| Crystal | Symmetry | System | Method | Result |
|---|---|---|---|---|
| Gd2CsVO6 | R3 | - | ML-r²SCAN+U | mean electron effective mass 6.4 m_e |
| Cs2KBi3Te6 | #164 | - | ML-DFT-r2SCAN | bulk modulus 26.1 GPa |
| Ba2V4Cr2Co2Si4Mo | #119 | - | ML-DFT-r2SCAN | plasma frequency 2.06 eV |
| Ba3Mo2N6 | #44 | temperature: 300 K | ML-DFT-r2SCAN | isotopically pure lattice thermal conductivity 4.8 W/(m K) |
| Co(0001)/MoSi2N4 monolayer | - | - | ML-r²SCAN+rVV10 | unrelaxed work of separation 0.46 J/m² |
| LaYAl2In2 | #164 | - | ML-PBEsol + spin-orbit coupling | phonon-limited resistivity at 300 K 33.3 μΩ cm |
| Nb4Ru4Ga | #123 | - | ML-DFT-r2SCAN | bulk modulus 231 GPa |
| CsSr2Ni4Sb2C4 | P63/mmc | (10-11) surface | ML-DFT-r2SCAN | work function 3.07 eV |